glassy Nb<sub>6</sub>S<sub>85</sub>Se<sub>9</sub>
functional: ML-r2SCAN
remark: a learned potential made the glass
static k value: 5.86

glassy Si<sub>0.48</sub>Al<sub>0.36</sub>Nb<sub>0.16</sub>O<sub>1.9</sub>
functional: ML-r2SCAN
remark: a learned potential made the glass
static k value: 6.36

glassy Ge<sub>20</sub>Se<sub>62</sub>Si<sub>18</sub>
functional: ML-r2SCAN
remark: a learned potential made the glass
static k value: 7.25

glassy Sn<sub>0.58</sub>Ge<sub>0.19</sub>Si<sub>0.12</sub>Ca<sub>0.11</sub>O<sub>1.89</sub>
functional: ML-r2SCAN
remark: a learned potential made the glass
static k value: 11.8

glassy Ti<sub>0.65</sub>Hf<sub>0.22</sub>Ta<sub>0.13</sub>O<sub>2.065</sub>
functional: ML-r2SCAN
remark: a learned potential made the glass
static k value: 25.7

glassy As<sub>9</sub>Bi<sub>14</sub>Se<sub>77</sub>
functional: ML-r2SCAN
remark: a learned potential made the glass
static k value: 15.2

glassy Al<sub>0.64</sub>Ba<sub>0.21</sub>Zr<sub>0.15</sub>O<sub>1.47</sub>
functional: ML-r2SCAN
remark: a learned potential made the glass
static k value: 11.3

glassy Si<sub>0.71</sub>Sr<sub>0.2</sub>Y<sub>0.09</sub>O<sub>1.755</sub>
functional: ML-r2SCAN
remark: a learned potential made the glass
static k value: 6.96

glassy Hf<sub>0.8</sub>Y<sub>0.2</sub>O<sub>1.9</sub>
functional: ML-r2SCAN
remark: a learned potential made the glass
static k value: 19.3

glassy Al<sub>0.56</sub>Hf<sub>0.19</sub>Nb<sub>0.16</sub>Si<sub>0.09</sub>O<sub>1.8</sub>
functional: ML-r2SCAN
remark: a learned potential made the glass
static k value: 11.9

glassy C<sub>19</sub>H<sub>26</sub>N<sub>6</sub>Te<sub>49</sub> (2.240 g/cm3)
functional: ML-r2SCAN
remark: a learned potential made the glass
static k value: 19.4

glassy SiAlTiO<sub>x</sub>N<sub>y</sub> (Si:Al:Ti = 52:32:16, O:N = 84:16)
functional: ML-r2SCAN
remark: a learned potential made the glass
static k value: 7.6

glassy Si<sub>0.8</sub>W<sub>0.12</sub>Mg<sub>0.08</sub>O<sub>2.04</sub>
functional: ML-r2SCAN
remark: a learned potential made the glass
static k value: 4.75

glassy LaAlO<sub>x</sub>N<sub>y</sub> (La:Al = 94:6, O:N = 92:8)
functional: ML-r2SCAN
remark: a learned potential made the glass
static k value: 26.8

amorphous In53Al27W20 oxide
functional: ML-r2SCAN
remark: a learned potential made the glass
static k value: 13.8

amorphous Pb38La28Al26Ba8 oxide
functional: ML-r2SCAN
remark: a learned potential made the glass
static k value: 17.6

glassy Si–N–H (89 at.% Si, 7 at.% N and 4 at.% H, 2.334 g/cm3)
functional: ML-r2SCAN
remark: a learned potential made the glass
static k value: 16.5

amorphous Ta55Al33Nb12 oxide
functional: ML-r2SCAN
remark: a learned potential made the glass
static k value: 14.3

glassy Si<sub>0.55</sub>B<sub>0.35</sub>Hf<sub>0.1</sub>O<sub>1.825</sub>
functional: ML-r2SCAN
remark: a learned potential made the glass
static k value: 4.48

glassy Si<sub>0.57</sub>Al<sub>0.21</sub>Ti<sub>0.12</sub>La<sub>0.1</sub>O<sub>1.845</sub>
functional: ML-r2SCAN
remark: a learned potential made the glass
static k value: 7.33

glassy Ge<sub>14</sub>S<sub>39</sub>Se<sub>36</sub>Si<sub>11</sub>
functional: ML-r2SCAN
remark: a learned potential made the glass
static k value: 5.83

glassy Si<sub>0.43</sub>Al<sub>0.32</sub>K<sub>0.18</sub>Ca<sub>0.07</sub>O<sub>1.5</sub>
functional: ML-r2SCAN
remark: a learned potential made the glass
static k value: 6.17

glassy Si<sub>0.74</sub>B<sub>0.15</sub>La<sub>0.11</sub>O<sub>1.87</sub>
functional: ML-r2SCAN
remark: a learned potential made the glass
static k value: 5.40

amorphous Y49Ga7Se44
functional: ML-r2SCAN
remark: a learned potential made the glass
static k value: 17.9

amorphous Si45B41Ti14 oxide
functional: ML-r2SCAN
remark: a learned potential made the glass
static k value: 4.60

glassy Ge<sub>15</sub>Se<sub>60</sub>Te<sub>25</sub>
functional: ML-r2SCAN
remark: a learned potential made the glass
static k value: 13.4

amorphous As12Sb9Se79
functional: ML-r2SCAN
remark: a learned potential made the glass
static k value: 12.4

glassy Zn<sub>0.78</sub>Si<sub>0.13</sub>In<sub>0.09</sub>O<sub>1.175</sub>
functional: ML-r2SCAN
remark: a learned potential made the glass
static k value: 11.5

amorphous Sn65Sr35 oxide
functional: ML-r2SCAN
remark: a learned potential made the glass
static k value: 13.6

glassy Ge<sub>0.64</sub>Sr<sub>0.36</sub>O<sub>1.64</sub>
functional: ML-r2SCAN
remark: a learned potential made the glass
static k value: 9.8

glassy ZrHfO<sub>x</sub>N<sub>y</sub> (Zr:Hf = 95:5, O:N = 34:66)
functional: ML-r2SCAN
remark: a learned potential made the glass
static k value: 30.5

glassy SiPO<sub>x</sub>N<sub>y</sub> (Si:P = 96:4, O:N = 60:40)
functional: ML-r2SCAN
remark: a learned potential made the glass
static k value: 5.60